Estimates, from a fitted model

For each compound: ML-estimated formation enthalpy [eV/atom]; ML-estimated Debye θ [kelvin]; ML-estimated point of fusion [kelvin]; ML-estimated hardness [GPa]
BeCu2 = -0.07 390 1317 4.0
SrBr2O6 = -0.82 260 776 1.9
NbH4BrO4 = -1.52 290 636 1.6
LaTl2Cl9 = -1.41 130 550 0.67
PrNaCs2Cl6 = -2.49 180 1055 0.74
Mn3Al2Se3O12 = -1.96 440 1276 5.3
CaBi = -0.88 170 1332 1.2
Pt2TmS4 = -1.07 250 1553 4.5
Mn(SO4)2 = -1.48 400 728 4.6
RhGdO3 = -2.45 410 2019 12
MgBa2H6 (P-3m1, trigonal) = -0.54 340 1063 3.5
SiSn4Te3Se6 = -0.36 160 823 1.3
TlBr3 = -0.58 100 427 0.39
Pd16Se7 = -0.24 220 1137 2.3
SnSiO4 = -2.50 570 1794 12
PbAgO2 = -0.72 190 1218 2.6